Learned estimates of DFT results (not calculations):

[ML-r²SCAN with HSE06 band edges] ScAg4/ZnO (000-1) Schottky contact (remark: this method failed a lab check): n-type SBH = 0.34 eV
[ML-r²SCAN with HSE06 band edges] TiFe/Ge (111) Schottky contact (remark: this method failed a lab check): n-type SBH = 0.46 eV
[ML-r²SCAN+rVV10] C15H16F2 (I4/m, tetragonal): CBM effective mass = 4.3 m_0
[ML-r²SCAN+rVV10] TiScN2 (P4/nmm, tetragonal): formation energy from the elements = -2.12 eV/atom
[ML-r2SCAN] W2RuP2 (Pnnm), (031) surface: surface energy γ = 2.08 J/m²
[ML-r2SCAN] Pt5Ba7 (C2/m, monoclinic): G = 12.8 GPa
[ML-r²SCAN+rVV10] Fm-3m RbBr(110) on F-43m ScPtSb(110) (remark: this method failed a lab check): work of separation = 0.65 J/m²
[ML-r²SCAN+rVV10] Zn4TeS3 (P-43m, cubic), neutral point defect v_S, in the sulfur-rich limit: energy of formation = 3.88 eV